Estimates, from a fitted model

ML-estimated photoelectric threshold [eV]:
Sn0.7Pb0.3O2 | 8.4
Cs4B3Pd2Br21 | 6.8
Rb2C3H12Br2N6O3 | 6.9
ZrSe0.77S1.23 | 6.6
Ca3GaP3 | 4.0
HoEuSb2Ag | 3.8
In4Ga3As7 | 5.3
Te2P3H5SN4Cl4 | 6.7